Properties predicted by machine learning for known or invented materials:

tetragonal BaTiO$_{3}$(100) deposited on monoclinic TaON(11$\bar{1}$) | ML-r2SCAN+rVV10 with HSE06 band edges | valence-band edge of BaTiO$_{3}$ above that of TaON: -0.71 eV
orthorhombic SrZrO$_{3}$(001) deposited on SiO$_{2}$(101) (I$\bar{4}$2d) | ML-r2SCAN+rVV10 with HSE06 band edges | valence-band edge of SrZrO$_{3}$ above that of SiO$_{2}$: 1.57 eV